Compound  Space group  Theory  E_surf [J/m²]
monoclinic GdCN2Cl(001) slab  P21/m  ML-DFT (r2SCAN)  0.35
orthorhombic Mg4SrBa3S8(102) slab  Pnma  ML-DFT (r2SCAN)  0.60